compound & symmetry & system & method & remark & result \\
\hline
La2Sc4GaCu7Ni18 & P1 & - & ML-r2SCAN, quasi-harmonic to first order & - & α_V/3 at 300 K (r2SCAN) 12.2 10⁻⁶/K \\
AlxGa1−xAs (x = 0.1875)/GaAs1−xPx (x = 0.25) heterojunction grown on GaAs(110) & - & - & ML-HSE06 + SOC & this method failed a lab check & VBM of the first layer relative to the second layer -0.03 eV \\
zirconium & P6/mmm & single indium impurity atom & ML-r2SCAN & - & enthalpy of solution from the pure element -0.85 eV \\
non-crystalline Bi13.6Nb11.9Ge6.5Al2O66 & - & - & ML-r2SCAN & a learned potential made the glass & static dielectric constant ε_0 21.3 \\
SrGeN2 & Pnma & - & ML-r2SCAN & - & predicted band-gap energy 2.32 eV \\
GeSb2Te4(0001) deposited on CuInSe2(110) & - & - & ML-r2SCAN+rVV10 with HSE06 band edges & - & VBM of the film relative to the substrate 0.36 eV \\
YCo2Si & P4/mmm & (111) face & ML-r2SCAN & - & electron work function 3.63 eV \\
non-crystalline Si–Mg–O–N (27.2 at.% Si, 11.1 at.% Mg, 54.3 at.% O and 7.4 at.% N) & - & - & ML-r2SCAN & a learned potential made the glass & static dielectric constant ε_0 6.20 \\
Na3Bi3W2O12 & Ia-3d & - & ML-HSE06 & - & predicted band-gap energy 3.66 eV \\
NiAs2/ZnO(0001) stack & - & - & ML-r2SCAN with HSE06 band edges & this method failed a lab check & n-type Schottky barrier -0.11 eV \\
NbAu2(10-10)/Te(10-10) interface & - & - & ML-r2SCAN+rVV10 with HSE06 band edges & this method failed a lab check & n-type Schottky barrier 0.29 eV \\
Pt(SeO4)2 & C2/m & at 300 K & ML-r2SCAN+U+rVV10 & - & isotopically pure κ_ph 4.1 W/m-K \\
PdPt2Cu & P4/mmm & - & ML-r2SCAN & - & Drude plasma frequency 6.86 eV \\
Nb & Im-3m & dilute Hf solute & ML-r2SCAN & - & enthalpy of solution from the pure element 0.28 eV \\
non-crystalline Hf28.6Pb7.1O64.3 & - & - & ML-r2SCAN & a learned potential made the glass & static dielectric constant ε_0 20.3 \\
P-3m1 Sc2C(0001) on P63/mmc BN(0001) & - & - & ML-r2SCAN+rVV10 & this method failed a lab check & separation work 0.68 J/m2 \\
ferrous chloride & P-3m1 & (0001) face, from the bulk band edges & ML-r2SCAN+rVV10 & - & ionisation energy 6.08 eV \\
LaYO3/BaxSr1−xZrO3 (x = 0.5) heterojunction grown on La0.5Y0.5Sc0.75Lu0.25O3(001) & - & - & an ML model of a dielectric-dependent hybrid + SOC & this method failed a lab check & CBM of the second layer relative to the first layer -1.85 eV \\
non-crystalline Zr18.8La12.8Hf3.9O64.5 & - & - & ML-r2SCAN+rVV10 & a learned potential made the glass & density 6.19 g/cm3 \\
Lu2Rh3Al & R-3m & (21-31) face & ML-r2SCAN & - & surface energy per unit area 1.87 J/m2 \\
Ti2BN & P21/m & - & ML-r2SCAN & - & bulk elastic modulus 245 GPa \\
β-silicon nitride-structured Si3N4(0001) with a Bi(0001) overlayer & - & - & ML-r2SCAN+rVV10 & this method failed a lab check & ideal work of separation (W_sep) 0.41 J/m2 \\
Ta2AlC(0001)/ZrH2(101) interface & - & - & ML-r2SCAN+rVV10 & this method failed a lab check & separation work 3.69 J/m2 \\
non-crystalline Ta20.3Ge4.2Hf3.3Al2.4O69.7 & - & - & ML-r2SCAN+rVV10 & a learned potential made the glass & E_form -2.94 eV/atom \\
P4/mbm YB4(100) on P21/c HfO2(11-1) & - & - & ML-r2SCAN+rVV10 & this method failed a lab check & separation work 1.70 J/m2 \\
Ta2AlC on Si(110), with segregated Bi & - & - & ML-r2SCAN & - & interfacial energy per unit area (γ_int) 0.87 J/m2 \\
MgIrTaO6 & P42nm & - & ML-r2SCAN & without LO-TO splitting & highest Γ-point phonon frequency 834 cm⁻¹ \\
amorphous Sc58Ta21Ni21 oxide & - & - & ML-r2SCAN & a learned potential made the glass & static dielectric constant ε_0 19.8 \\
Fm-3m PbSe(110) on R-3m SrZrN2(10-14) & - & - & ML-r2SCAN+rVV10 & this method failed a lab check & separation work 0.72 J/m2 \\
Li3Y2PuSe2S4 & C2/c & - & ML-r2SCAN and r2SCAN+rVV10 & - & low-frequency dielectric constant 15.1 \\
Al(110)/Te2SO7(010) interface & - & - & ML-r2SCAN+rVV10 & this method failed a lab check & separation work 0.53 J/m2 \\
Rb3RuH7 & Fmm2 & interstitial hydrogen (H(i)) diffusion, path: the easiest & ML-HSE06 on a learned potential's paths & - & diffusion barrier 0.44 eV \\